Learned estimates of DFT results

- amorphous Si55Y27Ta18 oxynitride with 40% N: ML-r2SCAN (remark: a learned potential made the glass) formation energy per atom -2.35 eV per atom
- amorphous silicon-arsenic-sulfur (4 at.% Si, 17 at.% As and 79 at.% S): ML-r2SCAN+D3 (remark: a learned potential made the glass) formation energy per atom -0.06 eV per atom
- amorphous gallium-silicon-selenium-sulfur (9 at.% Ga, 15 at.% Si, 60 at.% Se and 16 at.% S): ML-r2SCAN+D3 (remark: a learned potential made the glass) formation energy per atom -0.30 eV per atom
- amorphous Ge26.5Al9.3O58.4N5.8: ML-r2SCAN (remark: a learned potential made the glass) formation energy per atom -2.19 eV per atom
- amorphous Si16.9Ta16.2O52.2N14.7: ML-r2SCAN (remark: a learned potential made the glass) formation energy per atom -2.43 eV per atom
- amorphous Sr26.2Si17.5O46.8N9.6: ML-r2SCAN (remark: a learned potential made the glass) formation energy per atom -2.81 eV per atom
- amorphous gallium-germanium-arsenic (55 at.% Ga, 7 at.% Ge and 38 at.% As): ML-r2SCAN+D3 (remark: a learned potential made the glass) formation energy per atom -0.39 eV per atom
- amorphous Sr45Si29Al23Ti3 oxynitride with 40% N: ML-r2SCAN (remark: a learned potential made the glass) formation energy per atom -2.35 eV per atom
- amorphous germanium-antimony-tellurium (15 at.% Ge, 11 at.% Sb and 74 at.% Te): ML-r2SCAN+D3 (remark: a learned potential made the glass) formation energy per atom 0.06 eV per atom
- amorphous Si-Y-Al-O (cation ratio Si:Y:Al = 68:18:14): ML-r2SCAN (remark: a learned potential made the glass) formation energy per atom -3.09 eV per atom
- amorphous Ta-Al-O (cation ratio Ta:Al = 61:39): ML-r2SCAN (remark: a learned potential made the glass) formation energy per atom -2.99 eV per atom
- amorphous germanium-silicon-arsenic (13 at.% Ge, 4 at.% Si and 83 at.% As): ML-r2SCAN+D3 (remark: a learned potential made the glass) formation energy per atom -0.04 eV per atom
- amorphous Sr-Si-Al-O (cation ratio Sr:Si:Al = 47:40:13): ML-r2SCAN (remark: a learned potential made the glass) formation energy per atom -3.18 eV per atom
- amorphous Sr28.9Si13.6Sc1.3O52.9N3.4: ML-r2SCAN (remark: a learned potential made the glass) formation energy per atom -3.05 eV per atom
- amorphous (Ga0.8Al0.2)2O3: ML-r2SCAN (remark: a learned potential made the glass) formation energy per atom -2.42 eV per atom
- amorphous Al40Mg39Ti11V10 oxide: ML-r2SCAN (remark: a learned potential made the glass) formation energy per atom -2.97 eV per atom
- amorphous gallium-germanium-tellurium-sulfur (8 at.% Ga, 30 at.% Ge, 35 at.% Te and 27 at.% S): ML-r2SCAN+D3 (remark: a learned potential made the glass) formation energy per atom -0.16 eV per atom
- amorphous Zn26.9Si11.8Sc8.5O31.7N21.1: ML-r2SCAN (remark: a learned potential made the glass) formation energy per atom -1.82 eV per atom
- amorphous Si17.2Y15.3Ti5.7O47.5N14.2: ML-r2SCAN (remark: a learned potential made the glass) formation energy per atom -2.85 eV per atom
- amorphous Y-Si-Ti-O (cation ratio Y:Si:Ti = 44:32:24): ML-r2SCAN (remark: a learned potential made the glass) formation energy per atom -3.37 eV per atom
- amorphous germanium-antimony-tellurium-sulfur (5 at.% Ge, 11 at.% Sb, 36 at.% Te and 48 at.% S): ML-r2SCAN+D3 (remark: a learned potential made the glass) formation energy per atom -0.02 eV per atom
- amorphous Sb93Y7 oxynitride with 23% N: ML-r2SCAN (remark: a learned potential made the glass) formation energy per atom -1.45 eV per atom
- amorphous Ge27S7Ga66: ML-r2SCAN+D3 (remark: a learned potential made the glass) formation energy per atom -0.34 eV per atom
- amorphous gallium-germanium-arsenic-sulfur (12 at.% Ga, 7 at.% Ge, 27 at.% As and 54 at.% S): ML-r2SCAN+D3 (remark: a learned potential made the glass) formation energy per atom -0.26 eV per atom